formula  symmetry  theory  remark  estimated VBM–CBM gap [eV]
Y2ScAs3  P-3m1  ML-DFT-HSE06  -  0.00
Zn2B6O11  C2/c  ML-DFT-HSE06  -  6.67
GdMoSbO₆  C2, No. 5  ML-DFT-HSE06  -  2.75
Li₂GeO₃  C2/m, No. 12  ML-DFT-HSE06  -  6.38
Al₂SiO₅  C2/c, No. 15  ML-DFT-HSE06  -  7.83
La4Zn3Sb8  I-42m  ML-HSE06+D3  -  0.00
Co(OH)Cl  P63mc  ML-DD-r²SCANH with spin-orbit coupling  -  5.21
DyNb₂O₅N  P2₁/c, No. 14  ML-DFT-HSE06  4f levels left out  3.71
RbKSn₂Bi₂  P2/c, No. 13  an ML model of an optimally tuned hybrid with spin-orbit coupling  -  0.68
KBaInP₂  Pbcm, No. 57  ML-HSE06+D3  -  1.52
LaAu4Sb  F-43m  ML-DFT-HSE06  -  0.00
RbPF₆  R3̄, No. 148  ML-G0W0 with spin-orbit coupling  -  11.26
Hf₂Zr₅Ti₂O₉  P31m, No. 157  ML-DFT-HSE06  -  0.00
BeSn2N2  Pm  ML-DFT-HSE06  -  0.00
Li14SiS14O51  R3m  ML-DFT-HSE06  -  7.53
Na₆WS₆  R3̄, No. 148  ML-DFT-HSE06  -  1.95
Dy₂Zn₂Te₆Pb  Cmm2, No. 35  ML-HSE06+D3  4f levels left out  1.38
Cs₂MgTe₂  P4̄m2, No. 115  ML-DFT-HSE06  -  2.52
BaY₂Se₄  Pnma, No. 62  ML-DFT-HSE06  -  2.20
Cs₃RbTlLa₃Se₈  C2, No. 5  ML-DFT-HSE06  -  1.76
C₁₈H₂₈CoF₆O₆  P1̄, No. 2  ML-DFT-HSE06  -  4.31
CsRbPb₂As₂  P3m1, No. 156  ML-DFT-HSE06  -  0.70
Cs2TlScCl6  P-1  ML-DFT-HSE06  -  4.53
Li₂SnTe₃  Cmc2₁, No. 36  ML-G0W0 with spin-orbit coupling  -  2.01
MgRh₂Si  Fm3̄m, No. 225  ML-DFT-HSE06  -  0.00
Mn2GeS4  P4/nmm  ML-G0W0 with spin-orbit coupling  -  1.79
RbTlPtF₆  P312, No. 149  ML-DFT-HSE06  -  4.38
Ag2NiPaSe4  P-42m  ML-DFT-HSE06  -  0.85
NiAu2F8  P21/c  ML-DFT-HSE06  -  3.79
MgSc₂Te₄Pd₂S₄  I4/mmm, No. 139  ML-DFT-HSE06  -  0.00
Cs6HCl3F2  C2/m  ML-DFT-HSE06  -  4.47
RbNaSb₂Se₄  P2/c, No. 13  ML-DFT-HSE06  -  1.57